Estimated by a model fitted to DFT

compound & functional & remark & interfacial work of separation [J m⁻²] \\
\hline
CaFe2O4-type SrY2O4(001)/NaCl-type KI(110) interface & ML-estimated r²SCAN+rVV10 & - & 0.4 \\
hexagonal ZrB2(10-11)/cubic antiperovskite Sr3BiN(110) interface & ML-estimated r²SCAN+rVV10 & this method failed a lab check: work of separation & 1 \\
cubic ErAuSn(110)/trigonal SiO2(10-11) interface & ML-estimated r²SCAN+rVV10 & - & 2.7 \\
hexagonal YSi2(10-10)/trigonal SrMg2Bi2(0001) interface & ML-estimated r²SCAN+rVV10 & this method failed a lab check: work of separation & 0.8 \\